Within ML-r2SCAN+rVV10, orthorhombic VW₂NbS₈ (space group Pmm2) is found to have a least unscreened plasma energy over polarisations of 0.5 eV.